## amorphous C69H26Si5 at 2.378 g/cm³
ML-r²SCAN+rVV10 results
remark: a learned potential made the glass
per-atom formation energy: 0.4 eV/atom

## GeTeS glass (atomic ratio Ge:Te:S = 36:30:34)
ML-r²SCAN+rVV10 results
remark: a learned potential made the glass
per-atom formation energy: -0.1 eV/atom

## Ta15Bi6.1Ti6.1Si4.8O68.2 glass
ML-r²SCAN+rVV10 results
remark: a learned potential made the glass
per-atom formation energy: -2.8 eV/atom

## Hf22.5Si6.8Y3.1La1.7O65.9 glass
ML-r²SCAN+rVV10 results
remark: a learned potential made the glass
per-atom formation energy: -3.6 eV/atom